crystal	symmetry	theory	smallest principal value of unscreened ħω_p [eV]
Ti2Ga8Al	P4/nmm	ML-r2SCAN meta-GGA	3.88